According to ML-r²SCAN, Sr2SiO4 (distrontium silicate) (Pnma, No. 62) has an amorphous limit of the lattice thermal conductivity of 1.1 W/mK.
At the ML-r²SCAN level, RhCo5S8 (F-43m, No. 216) (remark: probably metallic, and in good metals electrons carry most of the heat) shows an amorphous limit of the lattice thermal conductivity of 1.1 W/mK.